# A fitted model's guesses for possibly hypothetical materials (not calculations)

According to ML-r2SCAN, Pd3SnO8 (Pmn21, No. 31) has a mean lattice thermal conductivity with one isotope of each element at 300 K by the Boltzmann equation in r2SCAN of 36 W/(m K). At the ML-r2SCAN level, Ra2SrTeO6 (R-3, No. 148) (T = 300 K) shows an isotopically pure lattice thermal conductivity of 1.0 W/(m K). According to ML-r²SCAN+rVV10, GaOBr (P4/nmm) (at 300 K) has an isotopically pure lattice thermal conductivity of 8 W/(m K). According to ML-r²SCAN+rVV10, NaAg2SbS4 (I-42m, No. 121) (T = 300 K) has an isotopically pure lattice thermal conductivity of 0.4 W/(m K).